non-crystalline titanium aluminum oxynitride (Ti₀.₉₁Al₀.₀₉O₁.₁₀₃N₀.₅₆₈) | ML-r2SCAN with HSE06's shift (remark: a learned potential made the glass; this method failed a lab check) | estimated Tauc bandgap E_g 3.11 eV
non-crystalline Al₀.₃₈Mg₀.₂₉Si₀.₂₅B₀.₀₈O₁.₄₈ | ML-r2SCAN+rVV10 (remark: a learned potential made the glass) | ΔE_f -3.03 eV/atom
Im-3m Mo(110) on Pnma Zr3N4(100) | ML-r2SCAN+rVV10 (remark: this method failed a lab check) | work of interfacial separation 3.10 J/m^2
PbMnF₆ (lead manganese fluoride) (space group Fm3̄m, #225) | ML-r2SCAN meta-GGA | hole effective mass 0.99 m0